Estimates for ideal, clean interfaces

crystal; method; remark; work of separation [J/m^2]
film of P-6m2 MoP(10-10) on Pm-3m Ni3Si(110); surrogate r2SCAN+rVV10; -; 4.1
film of P4/nmm CaHCl(001) on I-42m Cu2ZnGeS4(001); surrogate r2SCAN+rVV10; -; 0.4
film of Pnnm RuP2(010) on Cmcm Ca3VN3(010); surrogate r2SCAN+rVV10; -; 1.2
TiAl(101)/TaSi2(11−21) (C40 type); surrogate r2SCAN+rVV10; this method has passed no lab check, and failed one on pairs that react; 3.6
film of P63/mmc NbSe2(0001) on I4/mcm CoSn2(100); surrogate r2SCAN+rVV10; -; 0.8
R-3 CrGeTe3(0001) on I41/amd LuPO4(100); surrogate r2SCAN+rVV10; -; 0.3
Pt(111)/V-terminated V2AlC(0001) (211 MAX type); surrogate r2SCAN+rVV10; this method has passed no lab check, and failed one on pairs that react; 6.3
Pm-3m TaIr3(110) on I41md NbAs(103); surrogate r2SCAN+rVV10; -; 3.8
film of Pm-3m VTc(110) on Cmcm CaTi2O4(021); surrogate r2SCAN+rVV10; -; 3.6
P42/mnm CoGa3(001) on Cmcm InBr(010); surrogate r2SCAN+rVV10; this method failed a lab check: work of separation; 1.2
Sb(0001)/Ti-terminated Ti5Si3(10−11) (Mn5Si3 type); surrogate r2SCAN+rVV10; this method has passed no lab check, and failed one on pairs that react; 1.9
Na(110)/BN(110) (zinc blende structure); surrogate r2SCAN+rVV10; this method failed its lab check; 1.1